* Al5N12Sc12Zn2 (111) surface (space group No. 69): an ML model of the study of adsorption in HSE06 (starting from r2SCAN's structures) hybrid-DFT (HSE06) adsorption energy for *H -0.9 eV
* AlC2SbSiTi6 (010) surface (space group No. 35): an ML model of the study of adsorption in HSE06 (starting from r2SCAN's structures) hybrid-DFT (HSE06) adsorption energy for *H -0.9 eV
* Ga2Sn5Sr5 (20-1) surface (space group No. 12): ML-RPBE *CO adsorption energy ΔE from RPBE -0.4 eV
* L12 Al3Ta (111) surface: ML-RPBE RPBE adsorption energy of O -1.1 eV